Estimated by a model fitted to DFT

When a complex of a Cu atom occupying a Zr site and Sr on the Zr site in Hf0.5Zr0.5O2 in hafnia's polar orthorhombic form, with Hf and Zr in alternate (001) planes is calculated with ML-predicted HSE06 (remark: shallow levels aren't counted), the location of ε(-4/-5) above the valence band edge is 3.48 eV.
We ran ML-estimated HSE06 on the nearest-neighbour pair of As substituting for O and an extra Fe atom between lattice sites in alpha-quartz SiO2 (P3221) (remark: shallow levels aren't counted) and found that its location of ε(+3/+2) above the valence band edge is 0.45 eV.
When a P_Hf substitution next to substitutional S on the O sublattice in polar orthorhombic HfO2 is calculated with ML-predicted HSE06 (remark: shallow levels aren't counted), the +3/+1 level relative to the VBM is 1.91 eV.
We ran ML-HSE06 on the Ga_C-Sc_C pair in 4H-SiC (remark: shallow levels aren't counted) and found that its location of ε(0/-1) above the valence band edge is 1.76 eV.
When substitutional S on the C sublattice next to a N interstitial in diamond is calculated with ML-predicted HSE06 (remark: shallow levels aren't counted), the ε(0/-1) − E_V is 4.62 eV.
When the Sc_W-Sr_W pair in bulk 2H-WS2 is calculated with ML-predicted HSE06 (remark: shallow levels aren't counted), the thermodynamic 0/-1 level above the valence band is 0.23 eV.
When substitutional W on the Ga site with Sb substituting for Ga as its nearest neighbour in β-Ga2O3 (C2/m) is calculated with ML-predicted HSE06 (remark: shallow levels aren't counted), the +4/+3 level relative to the VBM is 1.7 eV.
We ran ML-predicted HSE06 on Se occupying one As site immediately neighbouring Si on the Ga sublattice in zinc-blende GaAs (remark: shallow levels aren't counted) and found that its energy of the +2/0 transition above the valence band top is 1.11 eV.
When C occupying one O site adjacent to Ga occupying one Y site in bixbyite Y2O3 is calculated with ML-predicted HSE06 (remark: shallow levels aren't counted), the thermodynamic charge transition level (+1/0) from the valence band is 3.48 eV.
We ran ML-predicted HSE06 on a nearest-neighbor pair of a Co interstitial and Te in place of one Si atom in diamond cubic Si (remark: shallow levels aren't counted) and found that its +3/+2 level relative to the VBM is 0.13 eV.
When the Be_In-N_O pair in bixbyite In2O3 is calculated with ML-HSE06 (remark: shallow levels aren't counted), the ε(+1/-1) referenced to the valence band edge is 2.4 eV.
We ran estimated HSE06 on Mo occupying one B site paired with one Si atom in place of a host As atom at nearest-neighbour distance in zinc-blende BAs (remark: shallow levels aren't counted) and found that its thermodynamic +2/+1 level above the valence band is 0.66 eV.
We ran surrogate HSE06 on the Na-on-Ga substitution paired with Li substituting for Ga at nearest-neighbour distance in wurtzite GaN (remark: shallow levels aren't counted) and found that its -3/-4 thermodynamic level (from VBM) is 2.76 eV.
We ran estimated HSE06 on P occupying one Al site directly beside a single Lu atom replacing Al in alpha-Al2O3 (R-3c) (remark: shallow levels aren't counted) and found that its 0/-2 ionization level above the VBM is 6.04 eV.
When a single Sc atom replacing Si in the first coordination shell of Sn on the Si sublattice in beta-Si3N4 (P63/m) is calculated with ML-estimated HSE06 (remark: shallow levels aren't counted), the E(-1/-3) − E_VBM is 4.59 eV.
When a nearest-neighbor pair of an extra, interstitial nickel atom and sulfur substituting for oxygen in tetragonal rutile SnO2 is calculated with ML-estimated HSE06 (remark: shallow levels aren't counted), the ε(+2/+1) above the valence band maximum is 1.98 eV.